Machine-learning estimates, not calculations

Crystal; Space group; System; Method; Result
LaAlO3; -; +1 state of mobile interstitial Br, rhombohedral; ML-estimated r2SCAN; diffusion barrier 1.46 eV
ZrO2; P42/nmc; Hf_int in the +4 charge state, tetragonal; ML-predicted r2SCAN; migration barrier 2.4 eV
BAs; F-43m; Pt migration by the interstitial mechanism, zinc-blende, charge 0; ML-HSE06; migration energy 1.13 eV
TiSi2; Fddd; Mn hopping via vacancies, C54, on Si's site, paired with a vacancy of Si; ML-estimated r2SCAN; diffusion barrier 1.3 eV
AlN; P63mc; Se_N + V_N complex carrying total charge +2, wurtzite; ML-predicted HSE06; migration barrier 4.89 eV
Y2O3; Ia-3; interstitial Co atom in the +2 charge state, bixbyite; ML-r2SCAN; migration barrier 1.06 eV
silicon; -; interstitial N atoms in the 0 charge state; ML-r2SCAN; activation energy for migration 1 eV
fcc Rh; -; F(Rh) diffusing via V(Rh); estimated r2SCAN; activation energy for migration 0.98 eV